# Surrogate-model predictions for known or invented materials (not first-principles results)

Calculations on the (130) surface of potassium calcium iodide (Cmcm, orthorhombic) with ML-DFT (r2SCAN) yield an ionization energy of 6.0 eV.
With ML-r²SCAN+rVV10, we obtain for Pd(111) on VSi2(11−21) (C40 structure) (remark: this method failed a lab check) an ideal work of separation of 4.3 J/m².
Calculations on Ga3Ag3SiS8 (P-4, tetragonal) with ML-DFT (r2SCAN) yield an effective mass of electrons of 0.25 mₑ.
With ML-r²SCAN+rVV10 with HSE06 band edges, we obtain for P21/c Pd7Se2(001) on Pnma Sb2Se3(100) (remark: this method failed a lab check) an n-type barrier height of 0.6 eV.
Calculations on AuTi16Mg6HfN11 (C2/m, monoclinic) with ML-DFT (r2SCAN) yield a plasma frequency of 2.3 eV.
Calculations on Y6SiAs5 (C2/m, monoclinic) with ML-DFT (r2SCAN) yield a plasma frequency of 2.8 eV.
With ML-DFT (r2SCAN), we obtain for the (011) surface of GaCdSbTe (I2_12_12_1, orthorhombic) (from the bulk band edges) an ionization energy of 4.8 eV.
With ML-r²SCAN with HSE06 band edges, we obtain for the interface between LaIr2 and InP(001) (remark: this method failed a lab check) an n-type barrier height of 0.1 eV.
With ML-r²SCAN+rVV10, we obtain for PH21C32Cl4F8 (Cmc2_1, orthorhombic) an effective mass of electrons of 5 mₑ.
Calculations on the (110) surface of BaTlAsSiO6 (F-43m, cubic) with ML-DFT (r2SCAN) yield an ionization energy of 5.6 eV.
Calculations on the interface between CrGe and Ge(111) with ML-DFT (r2SCAN) yield an interface energy per unit area of 1.3 J/m².
Calculations on non-crystalline As43Te31S26 with ML-r²SCAN with HSE06's shift (remark: a learned potential made the glass; this method failed a lab check) yield an estimated Tauc gap energy E_T of 1.0 eV.